crystal	space group	system	theory	remark	result
Lu15UW7SbO48	P1, no. 1	-	ML-r²SCAN	-	estimated band gap 1.3 eV
a-Hf–Al–Si–O (20.3 at.% Hf, 9.8 at.% Al, 4.9 at.% Si and 65 at.% O)	-	-	ML-r2SCAN with HSE06's shift	a learned potential made the glass; this method failed a lab check	estimated Tauc optical gap 5.7 eV
Ag3VO4	C2, no. 5	-	ML-r2SCAN+U and PBEsol+U	-	total (electronic + ionic) dielectric constant 11
CsSr4YAs4	Pmc21, no. 26	-	ML-r²SCAN	-	E_form -1.3 eV atom⁻¹
a-Hf–Zr–O–N (32.5 at.% Hf, 5.3 at.% Zr, 35.5 at.% O and 26.7 at.% N)	-	-	ML-r2SCAN+rVV10	a learned potential made the glass	mass per unit volume 9.4 g cm⁻³
Mg6Zn4Te3S7	C2, no. 5	Mg_Te + Te_Mg antisite pair, charge: 0	ML-r2SCAN+rVV10	-	swap energy ΔE_swap for two nearby atoms 5.6 eV
Pb2CaO3	Fddd	(010) surface, from the bulk band edges	ML-HSE06	-	valence band maximum below the vacuum level 4.6 eV
Ra3CaO4	Cmmm, no. 65	-	ML-r²SCAN	-	high-frequency dielectric constant 4.1